ML estimates for materials that may not exist:

* monoclinic GaIrS in P21/c, no. 14, (010) surface: ML-r²SCAN γ_surf 1.2 J m⁻²
* TiN(001) on ThO2(110) (fluorite structure): ML-r²SCAN+rVV10 with HSE06 band edges Φ_Bn 2.1 eV
* tetragonal La8Ta10InCu2Pt2 in P-4m2, no. 115: ML-r²SCAN estimated E_g 0.0 eV
* rhombohedral Mg2HfZrO6 in R3, no. 146: ML-HSE06 estimated E_g 6.5 eV
* interface of GaAs1−xPx (x = 0.5625) with Al0.625Ga0.375As0.375Sb0.625, coherently strained to (110)-oriented Si0.25Ge0.75: ML-HSE06 + spin-orbit coupling (remark: this method failed a lab check) E_c(Al0.625Ga0.375As0.375Sb0.625) - E_c(GaAs0.4375P0.5625) -0.3 eV
* Al(110)/1L MoSSe (Se side down) contact: ML-r²SCAN+rVV10 work per unit area to rigidly separate the interface 0.6 J m⁻²
* orthorhombic Sr2FeO4 in Pbam, no. 55, (010) surface, from the bulk band edges: ML-HSE06 ionization energy 4.3 eV
* orthorhombic CsTa3O8 in Pnma, no. 62, (001) surface: ML-r²SCAN H adsorption energy (r2SCAN) 1.1 eV
* c-BN(001) with a Sc3Si5 overlayer: ML-r²SCAN with HSE06 band edges (remark: this method failed a lab check) Φ_Bn 3.2 eV
* AlRe/a-HfO2 interface, interfacial oxygen 4.5 nm⁻²: ML-r²SCAN (remark: a learned potential made the glass) unrelaxed W_ad 3.4 J m⁻²
* trigonal KBa2FeGe2O8 in P-3m1, no. 164: ML-r²SCAN+U G 49 GPa
* amorphous Al87Sc13 oxide: an ML model of a learned potential density 3.1 g/cm3
* amorphous SiO2/HfO2 with a mixed-oxide dipole layer (75% Ce, 25% Be): ML-r²SCAN (remark: a learned potential made the glass; this method failed a lab check; the HfO2 is largely crystalline) ΔV_th -0.42 V
* tetragonal Y4ZrIn5 in P4/mmm, no. 123, (112) surface: ML-r²SCAN γ_surf 1.1 J m⁻²
* monoclinic RbAg3TeSe in Cc, no. 9, (010) surface: ML-r²SCAN+rVV10 γ_surf 0.4 J m⁻²
* hexagonal GaNbO2 in P63/mmc, no. 194, (11-22) surface: ML-r²SCAN γ_surf 1.1 J m⁻²
* orthorhombic Bi2MnO4 in Imm2, no. 44, Nb atom occupying a Mn lattice site (NbMn): ML-HSE06 (remark: further charges may be stable) (0/-) acceptor level above the valence band 2.1 eV
* BL P2Se3: ML-r²SCAN+rVV10 (remark: this method failed a lab check) W_sep 0.27 J m⁻²
* interface of Si0.28125Ge0.625Sn0.09375 with ZnxCd1−xSe (x = 0.8125), coherently strained to (001)-oriented Si0.59Ge0.41: ML-HSE06 + spin-orbit coupling (remark: this method failed a lab check) E_c(Zn0.8125Cd0.1875Se) - E_c(Si0.28125Ge0.625Sn0.09375) -0.1 eV
* Au(100) [Fm-3m]/CeO2(111) [Fm-3m]: ML-r²SCAN+rVV10 with HSE06 band edges (remark: this method failed a lab check) Φ_Bn 0.8 eV
* Hf4NbBi in P-1: ML-r²SCAN free-carrier plasma frequency 2.4 eV
* interface between AgMg(110) and β-gallia-structured Al2O3(100): ML-r²SCAN+rVV10 (remark: this method failed a lab check) ideal work of separation 0.5 J m⁻²
* tetragonal Co3ZnAl2 in P4/mmm, no. 123, interstitial Co (Co_i) diffusion, path: the easiest: ML-r²SCAN on a learned potential's paths diffusion energy barrier 0.4 eV
* monoclinic Ta2CdGeTe3Se in Cm, no. 8, (010) surface: an ML model of the study of adsorption in HSE06 (starting from r²SCAN+rVV10's structures) HSE06 adsorption energy of S -1.4 eV